In0.125Al0.125Ga0.75As/In0.125Al0.875P on GaAs(001) was studied in ML-HSE06+SOC (remark: this method failed a lab check), where its CBO (In0.125Al0.875P − In0.125Al0.125Ga0.75As) equals -0.17 eV.
Zn0.1875Cd0.8125Se/In0.625Al0.375As on InAs0.5625P0.4375(110) was studied in ML-HSE06+SOC (remark: this method failed a lab check), where its CBO (In0.625Al0.375As − Zn0.1875Cd0.8125Se) equals 0.19 eV.